Estimates, from a fitted model

For each compound: ML-estimated highest zone-centre phonon frequency [cm⁻¹]; ML-estimated bulk modulus [gigapascals]; ML-estimated Debye temperature [kelvins]; ML-estimated shear modulus [GPa]; ML-estimated thermal conductivity [W m⁻¹ K⁻¹]
CsCuGa2: 254 25.0 173 13.7 12.0
PtTi0.15Si0.85O4: 987 114 413 57 9.1
Pb0.4Ge0.4In0.04Al0.16Se: 340 35.0 177 15.5 0.471
InGeTe: 254 31.4 183 18.0 5.1
YGa3La4O12: 712 141 430 60 2.59
Ge2Se3: 321 21.0 171 12.3 2.05
CsPSF4: 908 9.5 160 5.6 0.77
niobium iron telluride (Nb4Fe3Te16): 256 38.5 179 21.3 2.35